junction between In0.5625Al0.4375P and Al0.9375Ga0.0625As grown on Ge(110) by ML-HSE06+SOC (remark: this method failed a lab check) => valence band offset ΔEv (positive if lower in Al0.9375Ga0.0625As) -0.17 eV
Cu(Fe) alloy at 800 K by ML-DFT-r2SCAN => segregation free energy at grain boundaries (ΔF_seg) -0.14 eV
Ca2SbAlO5(010) surface (space group No. 46) by ML-DFT-r2SCAN => IP 5.62 eV
In0.25Ga0.75As0.0625Sb0.9375/CdS on In0.75Al0.25As(001) by ML-HSE06+SOC (remark: this method failed a lab check) => conduction band offset ΔEc (positive if lower in In0.25Ga0.75As0.0625Sb0.9375) -0.50 eV